Surrogate-model predictions

When I4/mmm TiAl3(001) on Pbcn FeAl3Si2(001) is calculated with estimated r2SCAN+rVV10, the W_sep is 3.53 J m⁻².
When a Ti3AlN(111) [Pm-3m]/AlF3(10-11) [R-3c] stack is calculated with estimated r2SCAN+rVV10 (remark: this method failed a lab check: work of separation), the W_sep is 1.43 J m⁻².
When I4/mcm Ir3Si(001) on Fm-3m PbTe(100) is calculated with estimated r2SCAN+rVV10 (remark: this method failed a lab check: work of separation), the W_sep is 2.17 J m⁻².
When P42/ncm AuBr(001) on Fm-3m KI(110) is calculated with estimated r2SCAN+rVV10, the W_sep is 0.15 J m⁻².
We ran estimated r2SCAN+rVV10 on C-terminated Ti3AlC(111) covered by Cu3Au(111) (remark: this method has passed no lab check, and failed one on pairs that react) and found that its W_sep is 3.04 J m⁻².
We ran estimated r2SCAN+rVV10 on R-3m PdCoO2(0001) on P6422 TaSi2(10-10) and found that its W_sep is 5.07 J m⁻².
When a LiTl(111) [Pm-3m]/YCu5(0001) [P6/mmm] stack is calculated with estimated r2SCAN+rVV10, the W_sep is 2.31 J m⁻².
When a SrAg5(0001) [P6/mmm]/InBi(102) [P4/nmm] stack is calculated with estimated r2SCAN+rVV10, the W_sep is 1.27 J m⁻².
When MoC(10−11) covered by NiAl(110) is calculated with estimated r2SCAN+rVV10 (remark: this method has passed no lab check, and failed one on pairs that react), the W_sep is 3.18 J m⁻².
When a Pt(110) [Fm-3m]/V3Si(100) [Pm-3n] stack is calculated with estimated r2SCAN+rVV10, the W_sep is 5.96 J m⁻².
When a HoTl(100) [Pm-3m]/ZnP2(001) [P4_32_12] stack is calculated with estimated r2SCAN+rVV10 (remark: this method failed a lab check: work of separation), the W_sep is 2.18 J m⁻².
When P6/mmm HfB2(0001) on P42/mnm MoO2(100) is calculated with estimated r2SCAN+rVV10, the W_sep is 4.02 J m⁻².
When CoSi2(110) covered by Ru(0001) is calculated with estimated r2SCAN+rVV10 (remark: this method has passed no lab check, and failed one on pairs that react), the W_sep is 4.59 J m⁻².
When a V3Si(100) [Pm-3n]/SmRh(100) [Pm-3m] stack is calculated with estimated r2SCAN+rVV10, the W_sep is 4.4 J m⁻².
We ran estimated r2SCAN+rVV10 on a CoGe2(201) [Cmce]/Rh2P(110) [Fm-3m] stack and found that its W_sep is 2.88 J m⁻².
When a WSi2(101) [I4/mmm]/TiSi2(021) [Cmcm] stack is calculated with estimated r2SCAN+rVV10, the W_sep is 2.71 J m⁻².
We ran estimated r2SCAN+rVV10 on a NbP(001) [I4_1md]/CuSe2(101) [Pnnm] stack and found that its W_sep is 3.4 J m⁻².
When a Cs2O(0001) [R-3m]/Ca3BN3(110) [P4/mmm] stack is calculated with estimated r2SCAN+rVV10, the W_sep is 0.25 J m⁻².
When a CrB4(100) [Pnnm]/CoGe2(111) [Cmce] stack is calculated with estimated r2SCAN+rVV10, the W_sep is 3.75 J m⁻².
When Li2O(111) covered by Ca(001) is calculated with estimated r2SCAN+rVV10 (remark: this method failed a lab check: a work of adhesion's change between two substrates), the W_sep is 0.42 J m⁻².
When P6/mmm LaGa2(10-12) on P42/mnm FeGa3(001) is calculated with estimated r2SCAN+rVV10 (remark: this method failed a lab check: work of separation), the W_sep is 2.37 J m⁻².
We ran estimated r2SCAN+rVV10 on Fm-3m YH2(111) on Pa-3 PdSb2(110) and found that its W_sep is 1.64 J m⁻².
When a Pd2Si(10-10) [P-62m]/V(111) [Im-3m] stack is calculated with estimated r2SCAN+rVV10, the W_sep is 4.34 J m⁻².
We ran estimated r2SCAN+rVV10 on a Ba2ZrO4(110) [I4/mmm]/CuBS2(101) [I-42d] stack and found that its W_sep is 1.06 J m⁻².
When a CoSn(10-10) [P6/mmm]/GaSe(0001) [P-6m2] stack is calculated with estimated r2SCAN+rVV10 (remark: this method failed a lab check: work of separation), the W_sep is 0.63 J m⁻².
We ran estimated r2SCAN+rVV10 on a Ti2C(111) [Fd-3m]/K3Bi(10-10) [P6_3/mmc] stack (remark: this method failed a lab check: work of separation) and found that its W_sep is 1.05 J m⁻².
We ran estimated r2SCAN+rVV10 on a BaPd(010) [Cmcm]/W(100) [Im-3m] stack and found that its W_sep is 2.4 J m⁻².
We ran estimated r2SCAN+rVV10 on a NbRh3(100) [Pm-3m]/CuAu3(100) [Pm-3m] stack and found that its W_sep is 4.84 J m⁻².
We ran estimated r2SCAN+rVV10 on a Pb(110) [Fm-3m]/Cu2ZnGeSe4(101) [I-42m] stack (remark: this method failed a lab check: work of separation) and found that its W_sep is 1.02 J m⁻².
We ran estimated r2SCAN+rVV10 on a Rh(110) [Fm-3m]/Ba2ZnN2(101) [I4/mmm] stack (remark: this method failed a lab check: work of separation) and found that its W_sep is 2 J m⁻².
We ran estimated r2SCAN+rVV10 on a Pd4S(110) [P-42_1c]/Ho(10-10) [P6_3/mmc] stack and found that its W_sep is 4.35 J m⁻².
When an YSi2(10-11) [P6/mmm]/MgGeP2(110) [I-42d] stack is calculated with estimated r2SCAN+rVV10 (remark: this method failed a lab check: work of separation), the W_sep is 1.17 J m⁻².